## MnTe in P63/mmc, Te vacancy
ML-DD-RSH-CAM results
remark: further charges may be stable
(0/-) charge transition level above the VBM: 1.00 eV